Surrogate-model predictions for materials that may not exist (not calculations)

formula	symmetry	theory	predicted lowest direct bandgap [eV]
monoclinic ZnCs2SbH	P2_1/m	ML-HSE	2.2
triclinic LaSiF6	P-1	ML-HSE	4.7
Pb3(CO4)2	C2/c	ML-HSE	4.7
orthorhombic CdTe2O5	Pbcn	ML-HSE	3.7
trigonal ScF3	P-3c1	ML-r²SCAN	7.3
Ba9Sb2Se6	Cmcm	ML-r²SCANh	1.5
RbGdMnTe3	Cmcm	ML-r²SCAN+rVV10	1.6
triclinic C8H12N3	P-1	ML-HSE	4.4